{"compound": "Ta3 W1", "space_group": "Cmcm, #63", "method": "ML-r2SCAN", "Drude plasma frequency [eV]": 6.76}
{"compound": "orthorhombic Cu₂GeTe₃ (101) covered by tetragonal Zr₉S₂ (101)", "method": "ML-r²SCAN+rVV10", "remark": "this method failed a lab check", "W_sep [J/m²]": 2.91}
{"compound": "(02-21) F6 Ru1 Tl1 surface", "space_group": "R-3m, #166", "method": "ML-r2SCAN", "VBM depth below vacuum [eV]": 7.93}
{"compound": "C1 Cr2 Fe15 Sn3", "space_group": "C2/m, #12", "method": "ML-r2SCAN", "estimated electronic band gap [eV]": 0.00}
{"compound": "N6 Si2 Sr5", "space_group": "C2/c, #15", "method": "ML-r2SCAN", "r2SCAN high-frequency relative permittivity": 4.96}
{"compound": "Ti3TaNi12", "space_group": "P-6m2", "method": "ML-r2SCAN", "enthalpy of formation [eV per atom]": -0.41}
{"compound": "Ba2SrCaF8", "space_group": "I4/mmm", "method": "ML-r2SCAN", "shear modulus G [GPa]": 28.8}
{"compound": "Ti₃Al/a-HfO₂ interface, with 7 O/nm² at the interface", "method": "ML-r2SCAN", "remark": "a learned potential made the glass; this method failed a lab check", "WF_eff [eV]": 3.66}
{"compound": "Sr3YCuP6Pd4", "space_group": "Cmcm", "method": "ML-r2SCAN", "bulk modulus K [GPa]": 98}
{"compound": "F-43m GaAs(110) on Fm-3m Xe(100)", "method": "ML-r²SCAN+rVV10 with HSE06 band edges", "valence band offset (GaAs relative to Xe) [eV]": 2.98}
{"compound": "YAlF6", "space_group": "R-3", "method": "ML-HSE06", "estimated electronic band gap [eV]": 9.86}
{"compound": "junction between InP and In₀.₀₆₂₅Al₀.₈₁₂₅Ga₀.₁₂₅As on a (001) InP substrate", "method": "ML-HSE06 with spin–orbit coupling", "remark": "this method failed a lab check", "conduction band offset (In₀.₀₆₂₅Al₀.₈₁₂₅Ga₀.₁₂₅As relative to InP) [eV]": 0.42}